hexagonal HgPd₆Sb₂ in P-62m by an ML model of the bands' velocities (r2SCAN, with PBEsol's spin-orbit correction) => unscreened plasma frequency ωp from the r²SCAN functional 4.23 eV
trigonal Au₃CuPd in P3m1 by ML-r2SCAN => intraband plasma frequency 7.15 eV